Q: What does ML-r2SCAN give for LaPd3 on Si(110)?
A: The interface energy is -0.13 J/m².

Q: What does ML-HSE06 give for an Al_Zn center in ZnY2S4 (Pnma) (remark: further charges may be stable)?
A: The transition level above valence band (+1/0) is 3.30 eV.

Task: estimate the ML-r2SCAN result for a neutral Ag vacancy in CaAgGe2 (Pnma) (Ag-rich).
Answer: formation energy 0.58 eV

Task: estimate the ML-HSE06 result for WV2TiO10 (P21).
Answer: estimated band gap 3.27 eV

Task: estimate the ML-r2SCAN+U, with HSE06's ε∞ result for Al3FeBi4O12 (R3c).
Answer: static dielectric constant 40.1

Q: What does ML-r2SCAN give for GaIn31N32 (Pm-3m)?
A: The electronic permittivity is 9.3.

Task: estimate the ML-r2SCAN result for SnZnMg2Sr (I4mm).
Answer: bulk modulus 42.6 GPa

Task: estimate the ML-r2SCAN result for tantalum in rhodium at 700 K.
Answer: free energy of segregation to grain boundaries -0.18 eV

Task: estimate the ML-r2SCAN result for AlNb4B2As (P-6m2).
Answer: shear modulus 118 GPa

Q: What does ML-r2SCAN+rVV10 with HSE06 band edges give for the Cu(100)–1L-WSSe (Se side down) interface (remark: this method failed a lab check)?
A: The electron barrier is 0.86 eV.

Task: estimate the ML-r2SCAN+rVV10 result for a neutral Va_S center in LuDy3Sm2S3 (Fd-3m) (under sulfur-rich conditions).
Answer: formation energy 5.15 eV

Task: estimate the ML-r2SCAN+rVV10 result for melt-quenched amorphous silicon lanthanum oxynitride (Si0.6La0.4O0.554N0.831) (remark: a learned potential made the glass).
Answer: Young's modulus 114 GPa